Estimated by a model fitted to DFT

When the (W_Hf–W_Hf) defect complex in orthorhombic hafnium dioxide (HfO2) (#29) is calculated with ML-HSE, the complex binding energy (> 0 is attractive) for (W_Hf–W_Hf) (q = 0) formed from W_Hf (q = 0) + W_Hf (q = 0) is 0.23 eV.

We ran estimated HSE on the (Y_Ga–V_N) defect complex in alpha-gallium(III) nitride and found that its complex binding energy (> 0 is attractive) for Fermi energy at the conduction band edge is 0.94 eV.

We ran surrogate HSE on a defect pair of a P atom occupying a Si lattice site and vanadium in an interstitial position in 4H-silicon carbide (#186) and found that its complex binding energy (> 0 is attractive) for (P_Si–vanadium_i) (q = +2) formed from P_Si (q = +1) + vanadium_i (q = +1) is -0.18 eV.